A fitted model's guesses for possibly hypothetical materials

With ML-r2SCAN+rVV10, we obtain for a MgAl2O4(100)/MgAg(110) junction (remark: this method failed a lab check) a work per unit area to separate the interface into two free surfaces of 1.91 J/m2.

Calculations on a Pt(100)/SrCaSi(001) junction, coincidence cell 2 with ML-r2SCAN+rVV10 (remark: this method failed a lab check) yield a work per unit area to separate the interface into two free surfaces of 3.45 J/m2.

With ML-r2SCAN+rVV10, we obtain for an As2Se3(010)/trigonal SiO2(10-11) junction, coincidence cell 2 (remark: this method failed a lab check) a work per unit area to separate the interface into two free surfaces of 0.94 J/m2.

With ML-r2SCAN+rVV10, we obtain for a ScB2(10-11)/Ba3In2O6(001) junction (remark: this method failed a lab check) a work per unit area to separate the interface into two free surfaces of 1.65 J/m2.

With ML-r2SCAN+rVV10, we obtain for a Mo2N(100)/RbLuSe2(10-14) junction (remark: this method failed a lab check) a work per unit area to separate the interface into two free surfaces of 1.12 J/m2.

With ML-r2SCAN+rVV10, we obtain for a hexagonal Co(0001)/Sb2Te3(0001) junction (remark: this method failed a lab check) a work per unit area to separate the interface into two free surfaces of 1.31 J/m2.

With ML-r2SCAN+rVV10, we obtain for a HfW2(100)/BAs(110) junction (remark: this method failed a lab check) a work per unit area to separate the interface into two free surfaces of 3.72 J/m2.

Calculations on I-42d CuBSe2(101) on R-3 Y6WO12(11-20), fit 4 with ML-r2SCAN+rVV10 (remark: this method failed a lab check) yield a work per unit area to separate the interface into two free surfaces of 1.02 J/m2.

With ML-r2SCAN+rVV10, we obtain for P63/mmc Ti(0001) on P-43m Cu3TaS4(100) (remark: this method failed a lab check) a work per unit area to separate the interface into two free surfaces of 2.70 J/m2.

With ML-r2SCAN+rVV10, we obtain for a Li2O(111)/hexagonal CdS(10-10) junction (remark: this method failed a lab check) a work per unit area to separate the interface into two free surfaces of 0.51 J/m2.

With ML-r2SCAN+rVV10, we obtain for a Ni3S2(01-12)/FeAs2(010) junction (remark: this method failed a lab check) a work per unit area to separate the interface into two free surfaces of 1.49 J/m2.

Calculations on a trigonal La2O3(0001)/TiGeO4(100) (I4_1/amd) junction with ML-r2SCAN+rVV10 (remark: this method failed a lab check) yield a work per unit area to separate the interface into two free surfaces of 1.36 J/m2.

Calculations on a ZnWO4(111)/KAuO2(010) junction with ML-r2SCAN+rVV10 (remark: this method failed a lab check) yield a work per unit area to separate the interface into two free surfaces of 0.37 J/m2.

With ML-r2SCAN+rVV10, we obtain for a Sb(0001)/TiSe(10-10) junction (remark: this method failed a lab check) a work per unit area to separate the interface into two free surfaces of 0.50 J/m2.

Calculations on a MgPd(100)/orthorhombic PtS2(001) junction, coincidence cell 4 with ML-r2SCAN+rVV10 (remark: this method failed a lab check) yield a work per unit area to separate the interface into two free surfaces of 1.99 J/m2.

With ML-r2SCAN+rVV10, we obtain for a TiN(100)/AlTaO4(010) junction, coincidence cell 4 (remark: this method failed a lab check) a work per unit area to separate the interface into two free surfaces of 1.27 J/m2.